Task: estimate the ML-r²SCAN result for GdTa2Al4In2Fe3 [P-1, #2] (remark: without LO-TO splitting).
Answer: highest Γ-point phonon frequency 385 cm⁻¹

Task: estimate the ML-r2SCAN+rVV10 with HSE06 band edges result for the interface between Li(110) and HfSiO4(101).
Answer: n-SBH 2.08 eV

Task: estimate the ML-r²SCAN result for a crystalline HfSr gate on a-HfO2, with 7 interfacial O atoms per nm² (remark: a learned potential made the glass; this method failed a lab check).
Answer: gate electrode EWF 3.27 eV

Q: What does ML-r2SCAN+rVV10 on a learned potential's paths give for vacancy-mediated Te self-diffusion in Co2Sn3Te3 [P2_1/c, #14] (ion charge: 2, path: the easiest)?
A: The barrier height for migration is 1.89 eV.

Task: estimate the ML-r2SCAN+rVV10 with HSE06 band edges result for ZnRh2O4(111) [Fd-3m] contacted by ZrTe2(0001) [P-3m1] (remark: this method failed a lab check).
Answer: n-SBH 1.73 eV

Task: estimate the ML-r²SCAN result for Y18.6Si9.8Ti8O63.6 glass (remark: a learned potential made the glass).
Answer: low-frequency dielectric constant 15.5

Task: estimate the ML-r²SCAN result for AgBrS [P2_1/c, #14].
Answer: B0 22.8 GPa

Task: estimate the ML-r²SCAN result for aluminum-indium-sulfur glass (27 at.% Al, 20 at.% In and 53 at.% S) (remark: a learned potential made the glass).
Answer: low-frequency dielectric constant 12.6